1. CaMoN2 (P63/mmc): ML-DFT (r2SCAN) average lattice thermal conductivity κ$_L$ at 300 K without isotope scattering (Boltzmann transport equation, r2SCAN) 61 W m⁻¹ K⁻¹
2. Cs$_4$CaNi$_3$F$_{12}$ (R$\bar{3}$m), T = 300 K: ML-r2SCAN+U isotope-pure lattice thermal conductivity (LTC) 1.8 W m⁻¹ K⁻¹
3. K$_6$Sc$_8$Sn$_2$Se$_{16}$S$_3$ (C2/m), T = 300 K: ML-r2SCAN+rVV10 isotope-pure lattice thermal conductivity (LTC) 1.5 W m⁻¹ K⁻¹
4. Th$_3$As$_2$N$_2$ (Pm), T = 300 K: ML-DFT (r2SCAN) isotope-pure lattice thermal conductivity (LTC) 7 W m⁻¹ K⁻¹